# A fitted model's guesses for possibly hypothetical materials (not calculations)

[ML-r²SCAN] Cr2Zn8Sc9N10 in C2/m, #12: ε″(633 nm) = 11.9
[ML-r²SCAN] CrV6Si in Pm-3, #200: ε″(633 nm) = 30.5
[ML-r2SCAN+rVV10] AlScYTe in P6_3/mmc, #194: ε″(633 nm) = 12.5
[ML-r²SCAN] MoV2Zr in Immm, #71: ε″(633 nm) = 26.8